Calculated results with some random noise added

Ga on Hf's site next to W on Hf's site in HfZrO4 in Pc (an ordered alloy) was studied in approximate hybrid DFT (HSE06) (remark: a level of Ga_Hf–W_Hf may be missing), where its binding energy Eb (positive means attraction) for (Ga_Hf–W_Hf)⁺ formed from Ga_Hf⁻ + W_Hf²⁺ equals 0.78 eV.
Within approximate hybrid DFT (HSE06), the complex formed by substitutional carbon on the gallium site and substitutional cadmium on the gallium site (C_Ga–Cd_Ga) in wurtzite GaN is found to have a (+/0) donor level above the valence band of 0.72 eV.
Within approximate hybrid DFT (HSE06), the complex formed by substitutional carbon on the aluminum site and substitutional fluorine on the oxygen site (C_Al–F_O) in sapphire (Al₂O₃) (remark: C_Al–F_O(-3) has rearranged away from the named sites; C_Al–F_O can rearrange into a lower defect) is found to have a (0/3−) transition level above the valence band of 5.41 eV.
Within approximate DFT (r2SCAN), diffusion of the Si_Hf-V_Hf complex in polar orthorhombic HfO₂ in Pca2₁ (-4 charge state) is found to have a barrier to migration in the [1 0 0] direction of 3.24 eV.
Within approximate hybrid DFT (HSE06), the complex formed by substitutional carbon on the oxygen site and substitutional strontium on the zirconium site (C_O–Sr_Zr) in m-ZrO₂ is found to have a binding energy Eb (positive means attraction) for (C_O–Sr_Zr)²⁻ formed from C_O⁰ + Sr_Zr²⁻ of 0.77 eV.
The complex formed by a substitutional gold impurity and lithium at an interstitial site (Au_Si–Liᵢ) in diamond cubic Si was studied in approximate hybrid DFT (HSE06), where its (+/0) donor level below the conduction band equals 0.78 eV.
Within approximate hybrid DFT (HSE06), Mo migration by the interstitial mechanism in AlN in P63mc (wurtzite, charge +2, unpaired electrons: 2) is found to have an E_mig within the (0 0 1) plane of 2.04 eV.
Within approximate hybrid DFT (HSE06), Ag on Zn's site next to interstitial Li in wurtzite ZnO in P63mc is found to have a (+/0) donor level above the valence band of 0.94 eV.
Within approximate hybrid DFT (HSE06), the complex formed by substitutional fluorine on the oxygen site and substitutional titanium on the hafnium site (F_O–Ti_Hf) in HfSiO₄ in I4₁/amd (remark: some electrons of F_O–Ti_Hf(-4) may be the host's own; the host may rearrange around F_O(-1)) is found to have a binding energy Eb (positive means attraction) for (F_O–Ti_Hf)⁴⁻ formed from F_O⁻ + Ti_Hf²⁻ + e⁻ of -0.92 eV.
Within approximate hybrid DFT (HSE06), Sn on Ga's site next to interstitial H in zinc-blende GaAs in F-43m is found to have a binding energy Eb (positive means attraction) for (Sn_Ga–Hᵢ)⁰ formed from Sn_Ga⁺ + Hᵢ⁻ of 0.9 eV.
Within approximate hybrid DFT (HSE06), the complex formed by substitutional fluorine on the oxygen site and substitutional sodium on the tin site (F_O–Na_Sn) in romarchite (SnO) is found to have a binding energy Eb (positive means attraction) for (F_O–Na_Sn)⁰ formed from F_O⁺ + Na_Sn⁻ of 0.89 eV.
Within approximate hybrid DFT (HSE06), the complex formed by substitutional aluminum on the yttrium site and an yttrium-site vacancy (Al_Y–V_Y) in bixbyite Y₂O₃ is found to have a binding energy Eb (positive means attraction) for n-type limit, EF = Ec of -0.01 eV.
The complex formed by a substitutional gallium impurity and a substitutional silicon impurity (Ga_Ge–Si_Ge) in diamond-cubic Ge was studied in approximate hybrid DFT (HSE06), where its binding energy Eb (positive means attraction) for (Ga_Ge–Si_Ge)⁻ formed from Ga_Ge⁻ + Si_Ge⁰ equals 0.07 eV.
Within approximate hybrid DFT (HSE06), the complex formed by a gallium antisite on the zinc site and substitutional hafnium on the indium site (Ga_Zn–Hf_In) in InGaZnO₄ in P2/m (an ordered alloy) is found to have a binding energy Eb (positive means attraction) for EF = Ev + Eg/2 of -0.15 eV.
Within approximate hybrid DFT (HSE06), the complex formed by a germanium-site vacancy and an oxygen-site vacancy (V_Ge–V_O) in alpha-quartz GeO₂ in P3₁21 (remark: the host may rearrange around v_Ge–v_O(0); v_Ge–v_O(0) may not be converged; v_Ge–v_O can rearrange into a lower defect; v_Ge can rearrange into a lower defect) is found to have a binding energy Eb (positive means attraction) for neutral pair from neutral constituents of 3.68 eV.
Diffusion of the Ge_Ga-V_Ga complex in zinc blende GaSb in F4̄3m (-2 charge state) was studied in approximate DFT (r2SCAN), where its Em (3D) equals 2.17 eV.
The complex formed by substitutional aluminum on the silicon site and substitutional magnesium on the silicon site (Al_Si–Mg_Si) in 4H-SiC was studied in approximate hybrid DFT (HSE06), where its binding energy Eb (positive means attraction) for (Al_Si–Mg_Si)³⁻ formed from Al_Si⁻ + Mg_Si²⁻ equals -1.09 eV.
Within approximate hybrid DFT (HSE06), the complex formed by substitutional beryllium on the gallium site and a gallium-site vacancy (Be_Ga–V_Ga) in CuAu-I ordered InGaAs₂ (an ordered alloy) (remark: Be_Ga–v_Ga(0) can rearrange into a lower defect; the host may rearrange around Be_Ga–v_Ga(0); Be_Ga–v_Ga can rearrange into a lower defect; v_Ga can rearrange into a lower defect) is found to have a binding energy Eb (positive means attraction) for (Be_Ga–V_Ga)⁰ formed from Be_Ga⁻ + V_Ga⁻ + 2 h⁺ of 0.5 eV.
Within approximate hybrid DFT (HSE06), the complex formed by substitutional magnesium on the silicon site and substitutional sulfur on the oxygen site (Mg_Si–S_O) in α-quartz SiO₂ in P3₂21 (remark: the host may rearrange around Mg_Si(0)) is found to have a binding energy Eb (positive means attraction) for (Mg_Si–S_O)⁰ formed from Mg_Si⁰ + S_O⁰ of 3.95 eV.
Within approximate DFT (r2SCAN), diffusion of interstitial tin in rhombohedral LaAlO₃ in R3̄c (neutral) (remark: r2SCAN's barrier changed by -0.60 eV from the smaller supercell to the larger, so it may not be converged in the cell's size) is found to have an Em (3D) of 1.82 eV.
Hf migration by the interstitial mechanism in Ga2O3 in C2/m (β-phase, charge +4) was studied in approximate DFT (r2SCAN) (remark: In r2SCAN a form with the displaced host atom further from the guest, or the host further rearranged, lies up to 0.4 eV below the lowest compact form), where its barrier to migration in the [0 0 1] direction equals 1.21 eV.
The complex formed by substitutional gallium on the magnesium site and a magnesium-site vacancy (Ga_Mg–V_Mg) in MgO in Fm3̄m was studied in approximate hybrid DFT (HSE06), where its binding energy Eb (positive means attraction) for (Ga_Mg–V_Mg)⁻ formed from Ga_Mg⁺ + V_Mg²⁻ equals 1.09 eV.
The complex formed by substitutional nitrogen on the oxygen site and hydrogen at an interstitial site (N_O–Hᵢ) in anatase TiO₂ in I4₁/amd was studied in approximate hybrid DFT (HSE06) (remark: the host may rearrange around N_O–H_i(+8); N_O–H_i(+8) may not be converged; the host may rearrange around N_O(+7); N_O(+7) may not be converged), where its binding energy Eb (positive means attraction) for (N_O–Hᵢ)⁸⁺ formed from N_O⁷⁺ + Hᵢ⁺ equals -0.86 eV.
The complex formed by a substitutional beryllium impurity and a substitutional sulfur impurity (Be_C–S_C) in cubic diamond (C) was studied in approximate hybrid DFT (HSE06), where its binding energy Eb (positive means attraction) for neutral pair from neutral constituents equals 9.57 eV.